C6H13HgNO2Pt in P21 by ML-r²SCAN+rVV10 → E_coh per atom 4.15 eV per atom